compound	method	remark	result
a-Ge₀.₅₉Ta₀.₄₁O₂.₂₁	ML-DFT-r2SCAN	a learned potential made the glass	formation energy per atom (ΔE_f) -2.47 eV/atom
cubic BaSe(100)/tetragonal AgTaF₆(102) stack	ML-r²SCAN+rVV10	this method failed a lab check	ideal work of separation (W_sep) 0.79 J m-2